Approximate values from a learned model for materials that may not exist:

| Formula | Theory | Remark | Work of separation W_sep [J m⁻²] |
|---|---|---|---|
| bilayer Ga2SeTe | ML-r²SCAN+rVV10 | this method failed a lab check | 0.242 |
| bilayer Ge2SeI2 | ML-r²SCAN+rVV10 | this method failed a lab check | 0.255 |
| bilayer ZrOsSe4 | ML-r²SCAN+rVV10 | this method failed a lab check | 0.338 |
| bilayer La2TeI2 | ML-r²SCAN+rVV10 | this method failed a lab check | 0.206 |
| bilayer CrLi2Se4 | ML-r²SCAN+rVV10 | this method failed a lab check | 0.308 |
| bilayer CrI3 | ML-r²SCAN+rVV10 | this method failed a lab check | 0.212 |
| bilayer HfGeS4 | ML-r²SCAN+rVV10 | this method failed a lab check | 0.278 |
| bilayer IrCdTe4 | ML-r²SCAN+rVV10 | this method failed a lab check | 0.617 |
| bilayer Pb2CuO2I2 | ML-r²SCAN+rVV10 | this method failed a lab check | 0.270 |
| bilayer Sb2Se2S | ML-r²SCAN+rVV10 | this method failed a lab check | 0.297 |
| 1T-HfS2 bilayer | ML-r²SCAN+rVV10 | this method failed a lab check | 0.278 |
| bilayer Zn2Al2S5 | ML-r²SCAN+rVV10 | this method failed a lab check | 0.412 |